Properties predicted by machine learning for materials that may not exist (not first-principles results)

ML-HSE run on BaCaMgSbAs [Cmc21, No. 36] finished: clamped-ion dielectric permittivity ε(∞) = 8.4
ML-HSE run on Fe3O2F4 [Pm, No. 6] finished: clamped-ion dielectric permittivity ε(∞) = 3.84